Estimates for ideal, clean interfaces

Pt2Si3(0001)/hexagonal Co(0001) interface; estimated r²SCAN+rVV10; work of separation 3.77 J m-2